Learned estimates of DFT results for possibly hypothetical materials (not calculations)

Task: estimate the ML-r2SCAN+rVV10 result for the (001) Tl2Pd3O4 surface (space group No. 69).
Answer: ionization potential 4.2 eV

Task: estimate the ML-r2SCAN+rVV10 result for the (001) CaTiN2 surface (space group No. 129).
Answer: ionization potential 3.2 eV

Task: estimate the ML-r2SCAN+rVV10 result for the (100) surface of BiNbO4 (bismuth niobate) (space group No. 141).
Answer: ionization potential 7.5 eV

Task: estimate the ML-r2SCAN+U result for the (0001) Cs2PbF6 surface (space group No. 164).
Answer: ionization potential 8.5 eV

Task: estimate the ML-r²SCAN result for the (10-1) LaTa2NbN6 surface (space group No. 14).
Answer: ionization potential 4.9 eV

Task: estimate the ML-r2SCAN+rVV10 result for the (100) NaSn2O3(OH)3 surface (space group No. 2).
Answer: ionization potential 6.7 eV

Task: estimate the ML-r²SCAN result for the (010) Cu2ZnGaO3Cl surface (space group No. 31).
Answer: ionization potential 5.1 eV

Task: estimate the ML-r²SCAN result for the (118) LiCdInP2 surface (space group No. 115).
Answer: ionization potential 4.7 eV

Task: estimate the ML-r2SCAN+rVV10 result for the (010) Ge(OH)N surface (space group No. 36).
Answer: ionization potential 5.5 eV

Q: What does ML-r2SCAN+rVV10 give for the (001) NaGeS2 surface (space group No. 2)?
A: The ionization potential is 4.8 eV.

Q: What does ML-r²SCAN give for the (02-21) Mg12Zn5Ti2O21 surface (space group No. 146)?
A: The ionization potential is 5.3 eV.

Q: What does ML-r2SCAN+rVV10 give for the (001) ordered CdSe0.75S0.25 surface (space group No. 115)?
A: The ionization potential is 5.8 eV.

Task: estimate the ML-r²SCAN result for the (11-1) Ba3Ca2Ge2N6 surface (space group No. 15).
Answer: ionization potential 2.2 eV

Task: estimate the ML-r2SCAN+rVV10 result for the (010) Sc3InSe6 surface (space group No. 33).
Answer: ionization potential 6.2 eV

Task: estimate the ML-r²SCAN result for the (110) Mg3SeS4 surface (space group No. 31).
Answer: ionization potential 5.9 eV

Q: What does ML-GGA-PBEsol give for the (11-20) surface of InSiCN (space group P3m1)?
A: The ionization potential is 5.0 eV.